# ML estimates

1. monoclinic Bi1 Cs10 F4 O8 Sb1 in P2/m, monoclinic, point defect $\mathrm{Sr_{Cs}}$: ML-HSE (remark: further charges may be stable) trap level E$_{t}$ − E$_{v}$ (0/−1) 2.49 eV
2. monoclinic Hg1 O6 V2 in C2/m, monoclinic, point defect $\mathrm{Ga_{V}}$: ML-r²SCAN with HSE06 band edges (remark: further charges may be stable) trap level E$_{t}$ − E$_{v}$ (0/−1) 1.27 eV
3. rhombohedral Cd1 Mg1 Te2 in R3m, rhombohedral, point defect $\mathrm{Ni_{Mg}}$: ML-HSE (remark: further charges may be stable) trap level E$_{t}$ − E$_{v}$ (0/−1) 1.41 eV
4. monoclinic Lu2 Mo4 O15 in P2$_{1}$/c, monoclinic, point defect $\mathrm{Nb_{Mo}}$: ML-r²SCAN with HSE06 band edges (remark: further charges may be stable) trap level E$_{t}$ − E$_{v}$ (0/−1) 1.58 eV
5. tetragonal As2 Ga1 In1 in P$\bar{4}$m2, tetragonal, point defect $\mathrm{Sn_{As}}$: ML-r²SCAN+rVV10 with HSE06 band edges (remark: further charges may be stable) trap level E$_{t}$ − E$_{v}$ (0/−1) 0.19 eV
6. Ra2Y(CO3)2F3 in Pbcn, F vacancy: ML-DD-RSH-CAM (remark: further charges may be stable) trap level E$_{t}$ − E$_{v}$ (0/−1) 8.09 eV
7. SrP2O6 in P-31m, S on P's site: ML-r²SCAN with HSE06 band edges (remark: further charges may be stable) trap level E$_{t}$ − E$_{v}$ (0/−1) 4.65 eV
8. rhombohedral As6 O24 Sr1 Zr4 in R$\bar{3}$, rhombohedral, point defect $\mathrm{Nb_{Zr}}$: ML-DD-RSH-CAM (remark: further charges may be stable) trap level E$_{t}$ − E$_{v}$ (0/−1) 6.24 eV